Machine-learning estimates, not calculations

crystal & method & remark & work of separation [J m⁻²] \\
\hline
P6$_3$/mmc CrSb (0001)/I4/mcm TiSb$_2$ (112) interface & surrogate r2SCAN+rVV10 & - & 2 \\
P2$_1$/c Pd$_7$Se$_2$ (001)/F$\bar{4}$3m AlP (100) interface & surrogate r2SCAN+rVV10 & this method failed a lab check: work of separation & 3.1 \\
P$\bar{3}$m1 TiS$_2$ (0001)/P6$_3$/mmc WSe$_2$ (0001) interface & surrogate r2SCAN+rVV10 & - & 0.4 \\
R-3c LaCuO3(01-12) on P63/mmc Ti2AlC(0001) & surrogate r2SCAN+rVV10 & - & 8.9 \\
Sb(0001) on RuO2(101) (rutile structure) & surrogate r2SCAN+rVV10 & this method has passed no lab check, and failed one on pairs that react & 0.8 \\
P$\bar{6}$m2 WC (10$\bar{1}$1)/Pm$\bar{3}$m LuPd (110) interface & surrogate r2SCAN+rVV10 & - & 3.2 \\
P63/mcm Hf5Al3N(10-10) on Cmcm YSi(001) & surrogate r2SCAN+rVV10 & - & 2.1 \\
F$\bar{4}$3m BeTe (110)/I$\bar{4}$2d CuAlSe$_2$ (110) interface & surrogate r2SCAN+rVV10 & - & 1.2 \\
Fd$\bar{3}$m LaRu$_2$ (100)/Fm$\bar{3}$m CsF (100) interface & surrogate r2SCAN+rVV10 & this method failed a lab check: work of separation & 0.7 \\
P4/mmm Ba$_2$Nb$_5$O$_9$ (001)/Fd$\bar{3}$m MgAl$_2$O$_4$ (100) interface & surrogate r2SCAN+rVV10 & this method failed a lab check: work of separation & 1.8 \\
Fm$\bar{3}$m TaC (100)/P6$_3$/m Nb$_3$S$_4$ (10$\bar{1}$0) interface & surrogate r2SCAN+rVV10 & - & 1.9 \\
F-43m GaSb(100) on Fm-3m PbS(110) & surrogate r2SCAN+rVV10 & - & 0.8 \\
P6$_3$/mmc Nb$_2$GaC (0001)/P6/mmm YGa$_2$ (0001) interface & surrogate r2SCAN+rVV10 & - & 3.7 \\
Pm$\bar{3}$m SrTl (110)/Fm$\bar{3}$m CaF$_2$ (110) interface & surrogate r2SCAN+rVV10 & this method failed a lab check: work of separation & 1.2 \\
I4/mcm Mo2B(101) on I4/mmm Hf3Te2(001) & surrogate r2SCAN+rVV10 & - & 1.5 \\
P2$_1$/c HfO$_2$ (11$\bar{1}$)/P$\bar{3}$m1 Tm$_2$O$_2$S (0001) interface & surrogate r2SCAN+rVV10 & - & 1.5 \\
Fm$\bar{3}$m Au (111)/Cmcm HfTe$_5$ (021) interface & surrogate r2SCAN+rVV10 & - & 0.9 \\
Imma BaAg2(112) on F-43m ZnS(110) & surrogate r2SCAN+rVV10 & this method failed a lab check: work of separation & 0.8 \\
Pnma NiSi(111) on Fm-3m Pt(100) & surrogate r2SCAN+rVV10 & - & 4.8 \\
Fm$\bar{3}$m HgPo (110)/R$\bar{3}$m CdCN$_2$ (01$\bar{1}$2) interface & surrogate r2SCAN+rVV10 & this method failed a lab check: work of separation & 0.5 \\
P42/mnm IrO2(100) on P-3m1 BaMg2As2(0001) & surrogate r2SCAN+rVV10 & this method failed a lab check: work of separation & 1.8 \\
Fm$\bar{3}$m Au (100)/Fm$\bar{3}$m Pt (110) interface & surrogate r2SCAN+rVV10 & - & 3.1 \\
P42/mnm V8N(110) on P-6m2 ZrTe(10-10) & surrogate r2SCAN+rVV10 & - & 1.9 \\
Fm$\bar{3}$m ScB$_{12}$ (110)/P6$_3$/mmc WB$_2$ (0001) interface & surrogate r2SCAN+rVV10 & - & 6.1 \\